Surrogate-model predictions

## beta-Si3N4 in P63/m, nearest-neighbor pair of interstitial silicon and substitutional phosphorus on the nitrogen sublattice
surrogate HSE06 results
remark: shallow levels aren't counted
energy of the +2/+1 transition below the conduction band bottom: 2.95 eV

## polar orthorhombic HfO2, Ta-on-Hf substitution and interstitial Na on neighbouring sites
ML-estimated HSE06 results
remark: shallow levels aren't counted
+2/+1 transition level relative to the CBM (downward): 1.62 eV

## bixbyite In2O3, interstitial Mn atom and Ga occupying one In site on neighbouring sites
ML-predicted HSE06 results
remark: shallow levels aren't counted
distance of the +3/+2 level below the conduction band: 1.21 eV